Estimates from a network trained on simulations for known or invented materials.

Within ML-r2SCAN with HSE06 band edges, silicon-site arsenic in orthorhombic BaSi2 (Pnma) (defect formation energy minimized over growth conditions) (remark: further charges may be stable) is found to have a ΔH_f (E_F = E_VBM + E_g/2) of 0.70 eV.
an amorphous B0.6Hf0.4O1.7/SiGe gate stack was studied in ML-r2SCAN with hybrid band edges (remark: a learned potential made the glass; this method failed a lab check), where its electron tunneling barrier equals 2.71 eV.
Mn3ZnTe5O16 (P-1) was studied in ML-r2SCAN+U and HSE06, where its ε_s equals 14.8.
monoclinic Cs2Ti6O13 (C2/m) (evaluated at temperature T = 300 K) was studied in ML-r²SCAN, where its lattice thermal conductivity without isotope scattering equals 3.5 W/(m·K).
a rock-salt LiI(110)/orthorhombic PbBi2S4(001) stack, coincidence cell 3 was studied in ML-r2SCAN+rVV10 with HSE06 band edges, where its E_v(LiI) - E_v(PbBi2S4) equals -0.11 eV.
Within ML-r²SCAN, orthorhombic Ni3Sn4(201) (Pnma) is found to have a WF of 4.42 eV.
Within ML-r2SCAN+rVV10 with HSE06 band edges, Fm-3m TiN(100) on P42/mnm SnO2(110), fit 2 (remark: this method failed a lab check) is found to have a Schottky barrier to the conduction band of -0.46 eV.
Within ML-r²SCAN, the (0001) surface of LuRh3B2 (P6/mmm) is found to have a WF of 3.67 eV.
a cubic Mg2Ge(111)/orthorhombic InSbS3(001) stack was studied in ML-r2SCAN+rVV10 with HSE06 band edges, where its E_v(Mg2Ge) - E_v(InSbS3) equals 2.06 eV.
Within an ML model of the study of a defect (r2SCAN, against HSE06's band edges), Nb on Zr's site in Zr3Pt3Sb4 (I-43d) (remark: further charges may be stable) is found to have a defect formation energy E_f (E_F at midgap, most favorable chemical potentials) of 1.05 eV.
Within ML-HSE06+SOC, the Al0.5625Ga0.4375As0.8125Sb0.1875/In0.375Al0.625As0.5Sb0.5 heterojunction, (110) orientation, at the in-plane lattice constant of In0.25Ga0.75As (remark: this method failed a lab check) is found to have an E_v(Al0.5625Ga0.4375As0.8125Sb0.1875) - E_v(In0.375Al0.625As0.5Sb0.5) of -0.51 eV.
amorphous Bi0.54Sr0.46O1.27 was studied in ML-r2SCAN+rVV10 (remark: a learned potential made the glass), where its density ρ equals 6.54 g/cm^3.
Within ML-r2SCAN+U on a learned potential's paths, migration of the cobalt vacancy in orthorhombic CoTa2O6 (Pbcn) (ion charge: 2, path: the easiest) is found to have a migration energy barrier of 1.60 eV.
Ti(11-20)/monolayer PtS2 was studied in ML-r2SCAN+rVV10, where its unrelaxed separation energy per unit area equals 6.97 J/m2.
orthorhombic LaMn3O8 (Pmma) was studied in ML-r²SCAN, where its formation energy equals -2.27 eV per atom.
TiB on a Si(111) substrate, with Y segregated at the interface was studied in ML-r2SCAN with HSE06 band edges (remark: this method failed a lab check), where its Schottky barrier to the conduction band equals 0.29 eV.
amorphous Bi24Ga20Se56 was studied in ML-r2SCAN with HSE06's shift (remark: a learned potential made the glass; this method failed a lab check), where its estimated E_g (Tauc) equals 1.37 eV.
Within ML-r2SCAN+rVV10, amorphous Ga14Ge12Se68Te6 (remark: a learned potential made the glass) is found to have a formation energy of -0.24 eV per atom.
Within ML-r²SCAN, monoclinic La6Mg3Cd4PtSe15S3 (Pm) is found to have a hole effective mass m_p* of 0.97 m_0.
orthorhombic Lu10Ta4CuRe4C15(010) (P2221) was studied in ML-r²SCAN, where its WF equals 3.64 eV.
Within ML-r²SCAN, cubic La2YZnSi3Ni2(310) (I-43m) is found to have a WF of 3.36 eV.
Within ML-r²SCAN, trigonal TiHfO(0001) (P3m1) is found to have an E_surf of 1.70 J/m2.
Within ML-r²SCAN, the amorphous HfSiO4–AlZn interface (remark: a learned potential made the glass; this method failed a lab check) is found to have an effective work function of 3.96 eV.
Within ML-r2SCAN+rVV10 with HSE06 band edges, AuIn2(111)/monolayer SnSe (remark: this method failed a lab check) is found to have a Schottky barrier to the conduction band of 0.65 eV.